# Predictions of a model fitted to DFT for known or invented materials (not first-principles results)

[ML-r2SCAN+rVV10] C16H14N4O3Te (P-1): electron effective mass mn* (density of states) = 7 m0
[ML-r²SCAN] ZrNi2BN (Cmcm): optical reflectivity R at 450 nm = 49 %
[ML-r2SCAN+rVV10] TeO2(100) (P41212) covered by HfSiO4(100) (I41/amd): shortest nearest-neighbour distance across the interface = 2.1 angstrom
[ML-r²SCAN] LaZn10Al2 (Cm) (remark: probably metallic, and in good metals electrons carry most of the heat): minimum lattice thermal conductivity = 0.9 W/(m·K)
[ML-r2SCAN shifted to the HSE06 gap] Cu2GaTlSe4 (I-4): photovoltaic efficiency limit of a 0.5 μm film from direct optical transitions = 24 %
[ML-r²SCAN] Rh2NiAg9 (P4/mmm): C33 = 151 GPa
[ML-r²SCAN] ordered ZrTlTe0.5S0.5 (P4mm): interband imaginary permittivity ε″ at 3 eV = 13
[ML-r²SCAN] Ga2Ni12Si7 (P-6): smallest principal plasma frequency = 2.7 eV